Compound  Method  Remark  Result
double-layer AgC₂S₂O₆F₆  ML-r2SCAN+rVV10  this method failed a lab check  work of adhesion 0.157 J/m²
Al₀.₀₆₂₅Ga₀.₉₃₇₅As₀.₅Sb₀.₅/SiGe (Ge content 40.625%) grown on InP(001)  ML-HSE06+SOC  this method failed a lab check  band offset VBM(Al₀.₀₆₂₅Ga₀.₉₃₇₅As₀.₅Sb₀.₅) − VBM(Si₀.₅₉₃₇₅Ge₀.₄₀₆₂₅) 0.03 eV